Estimates for ideal, clean interfaces

{"formula": "hexagonal AlB2 (10-11) with a face-centered cubic Al (111) overlayer", "xc": "ML-predicted r2SCAN+rVV10", "interfacial work of separation [J/m²]": 1.83}
{"formula": "tetragonal Pt2Si (101) with a rhombohedral Ni3C (01-12) overlayer", "xc": "ML-predicted r2SCAN+rVV10", "interfacial work of separation [J/m²]": 3.63}